Neural-network predictions for materials that may not exist.

compound & space group & case & functional & remark & defect formation energy E^f for a mid-gap Fermi level [eV] \\
\hline
Sc₂GeO₅ & Cmc2₁ & copper substituting for scandium, in the growth that favours it most & ML-r2SCAN with HSE06 band edges & further charges may be stable & 0.82 \\